Within ML-HSE, amorphous Ta82Se18 oxide (remark: a learned potential made the glass) is found to have a predicted band gap E_g including band-tail states of 4.39 eV. Within ML-r2SCAN+U+rVV10, a (100)-oriented surface of Li2NiO2 (lithium nickel oxide) [Cmc21, No. 36] is found to have an E_vac − E_VBM of 4.21 eV. Within ML-r2SCAN+rVV10, BL In2Se5 (remark: this method failed a lab check) is found to have a W_sep of 0.317 J m⁻². Si2As4S3O13 [Imm2, No. 44] (at a temperature of 300 K) was studied in ML-r2SCAN+rVV10, where its κ_lat without phonon-isotope scattering equals 2.28 W/(m K).